Values estimated by a neural network for possibly hypothetical materials (not simulated directly)

## BaIn2Te2Se2 [No. 66]
ML-HSE06 results
predicted band gap: 2.24 eV

## YCu3Te3 [R-3]
ML-HSE06 results
predicted band gap: 1.26 eV

## CdIn4Sb4Se [No. 44]
ML-HSE06 results
predicted band gap: 0.38 eV

## CuCaF4 [No. 87]
ML-HSE06 results
predicted band gap: 5.28 eV

## MgMn2Ge3As2P4 [No. 122]
ML-HSE06 results
predicted band gap: 1.54 eV

## Li4Fe2Cu2Sb2Se11 [No. 2]
ML-HSE06 results
predicted band gap: 1.42 eV

## ScRu2In [Fm-3m]
ML-HSE06 results
predicted band gap: 0.00 eV

## Ca2PtTe4O10Cl2 [P-1]
ML-HSE06 results
predicted band gap: 3.53 eV